Rough figures, taken from calculations and perturbed at random.

The approximate r2SCAN (VASP, relaxed) prediction for the electron SBH shift of the In-on-Si defect in atomic layer 3 (site 4, next to 4 Si atoms) of the Si/amorphous Ti0.50Si0.50 junction, sample 17 is 0.34 eV.
Entry for In replacing Ge in layer 1 at an amorphous Ti0.62(Si,Ge)0.38 contact to Si0.5Ge0.5 (sample 3, site 3, nearest neighbours: 3 Ti, 1 Ge, 2 Si): approximate HSE06 (VASP, unrelaxed) electron SBH shift = about 0.12 eV.
Property: electron SBH shift; system: the P-on-Si defect in atomic layer 5 (site 1, next to 4 Si atoms) of the Si/amorphous Ti0.33Si0.67 junction, sample 1; approximate r2SCAN (VASP, unrelaxed, k points: 2) value: -1.1 eV.
In the approximate r2SCAN (VASP, unrelaxed) description of Sn for Ge in plane 2 (site 2, with 4 Ge as neighbours) at a contact of amorphous Ti0.50Ge0.50 on Ge, sample 1, the electron SBH shift is -0.1 eV.
Approximate HSE06 (Ansatz, unrelaxed) predicts the electron SBH shift for As for Ge in the film (site 3, with 1 Ti and 3 Si as neighbours) at a contact of amorphous Ti0.50(Si,Ge)0.50 on Si0.5Ge0.5, sample 7 to be -0.12 eV.
In this work, the electron SBH shift for the P-on-Si defect in atomic layer 5 (site 1, next to 4 Si atoms) of the Si/amorphous Ti0.33Si0.67 junction, sample 1 at the approximate r2SCAN (VASP, relaxed, force limit: 0.01) level is -0.92 eV.
Method: approximate HSE06 + spin-orbit coupling; property: electron SBH shift; structure: Sn for Si in the film (site 22, with 8 Ti and 2 Si as neighbours) at a contact of amorphous Ti0.50Si0.50 on Si, wide sample 4; value: about -0.12 eV.
The approximate r2SCAN (VASP, relaxed, k points: 4) value of the electron SBH shift for substitutional C on Si site 1 (2 Ge and 2 Si neighbors) in layer 4 of the a-Ti0.62(Si,Ge)0.38/Si0.5Ge0.5 interface (sample 1) is 0.0 eV.
Checked the approximate HSE06 + spin-orbit coupling electron SBH shift for the C-for-Ge substitution at plane 4, site 3 (2 Ge + 2 Si coordination) in a-Ti0.50(Si,Ge)0.50-on-Si0.5Ge0.5 contact sample 1 and got about 0.22 eV.
For the Sb-on-Si defect in atomic layer 2 (site 4, next to 4 Si atoms) of the Si/amorphous Mo0.33Si0.67 junction, sample 2, approximate HSE06 (Ansatz, unrelaxed, k points: 2, spin orbit: False) gives the electron SBH shift as -0.53 eV.
Method: approximate HSE06 (VASP, unrelaxed); property: electron SBH shift; structure: Al for Ge in the film (site 6, with 7 Ti and 2 Si as neighbours) at a contact of amorphous Ti0.62(Si,Ge)0.38 on Si0.5Ge0.5, sample 4; value: about -0.1 eV.
